Neither calculated nor measured, every value below is a machine-learned model's estimate of what the named method would find. Some random noise has been added.

The surrogate HSE06 hybrid DFT number for the binding energy (positive if they attract) (between neutral defects) of Bi on O's site next to interstitial Sc in cubic Y2O3 (Ia-3) is 3.8 eV.
Here the segregation energy (final minus initial energy as the dopant leaves the semiconductor interior for the best interface site) for Bi occupying one Si site at an interface site in the Ag3Sb (relaxed from COD 1510041)/Si(111) stack (remark: an idealized interface) is given by surrogate r2SCAN meta-GGA as about -1.8 eV.
Density functional theory with surrogate r2SCAN meta-GGA puts the segregation energy (minimum dopant energy over interface sites minus its energy within the semiconductor) for a single Mo interstitial where Hf5Ge3 (Mn5Si3 type) meets Si(110) (remark: an idealized interface) at -3.1 eV.
For reference, the surrogate r2SCAN meta-GGA segregation energy per dopant atom for substitutional Zn at the interface between NiAs2 and Si(100) (remark: an idealized interface) is -1.51 eV.
For Cd on Si's site next to Sr on Si's site in diamond cubic Si (Fd-3m), the pairing energy (energy cost of separating the pair) for neutral defects at the surrogate HSE06 hybrid DFT level of theory is 1.90 eV.
At the surrogate r2SCAN meta-GGA level, the segregation energy (final minus initial energy as the dopant leaves the semiconductor interior for the best interface site) for one Be atom in place of a host Si atom at the interface of Si(111) with an overlayer of ZrIr3 (remark: an idealized interface) is -1.52 eV.
This section concerns a tellurium–aluminum defect pair (Te_S–Al_i) in 2H-WS2 (P63/mmc), whose E_bind (energy released on pairing) for neutral defects in surrogate HSE06 hybrid DFT is -0.26 eV.
Surrogate HSE06 hybrid DFT predicts the full dissociation energy (cost of separating the cluster into a vacancy and individual dopants, all neutral) for a complex of one vacancy and three Be and one Ga on adjoining lattice sites in diamond cubic Si (Fd-3m) to be about 6.0 eV.
Going by surrogate HSE06 hybrid DFT, the E$_{bind}$ for neutral pair from neutral constituents (positive = bound) for P on Ge's site next to interstitial O in zinc-blende SiGe (F-43m, an ordered alloy) should be about 0.4 eV.
Surrogate r2SCAN meta-GGA | Sn(100)/SiC(11-20) (4H structure) with S at 10.3 atoms per nm² between film and substrate (remark: not checked against measurements) | separation energy per unit area (after relaxation, impurity kept on the side that minimizes the energy) | 0.03 J/m²
We consider Sb(0001) deposited over 9.9e14 atoms/cm² of Cl on RuB2(110) (ruthenium diboride type) (remark: not checked against measurements), for which the surrogate r2SCAN meta-GGA separation energy per unit area (after relaxation, impurity kept on the side that minimizes the energy) is 0.06 J/m².
System: a $\mathrm{Li_{Zn}}$-$\mathrm{Hf_{i}}$ pair in ZnO (zinc oxide); functional: surrogate HSE06 hybrid DFT; complex binding energy (> 0 is attractive) for neutral pair from neutral constituents: 4.44 eV.
With surrogate HSE06 hybrid DFT, the binding energy (positive if they attract) (between neutral defects) for As on Ge's site next to interstitial Na in zinc-blende SiGe (F-43m, an ordered alloy) is 0.1 eV.
Applied to a complex of Al in an interstitial position and N incorporated on the Ge sublattice in zincblende SiGe (F-43m, no. 216, ordered arrangement of the alloy atoms), surrogate HSE06 hybrid DFT gives the Eb (positive if bound) for neutral defects as about 3.7 eV.
As for a vacant site bordered by one Al in substitutional positions in diamond-cubic germanium (Fd-3m) with an extra Na atom between lattice sites attached (remark: all defects neutral), the interstitial trapping energy with surrogate HSE06 hybrid DFT comes out at 1.3 eV.
We consider the Ca(111)/ScB2(10-11) (aluminium diboride type) junction incorporating a sheet density of 1.3e15 P atoms per cm² (remark: not checked against measurements), for which the surrogate r2SCAN meta-GGA separation energy per unit area (after relaxation, impurity kept on the side that minimizes the energy) is 1.4 J/m².
